formula, symmetry, method, estimated energy gap [eV]
Cs2C14Al3, R-3m, ML-r2SCAN+rVV10, 0.00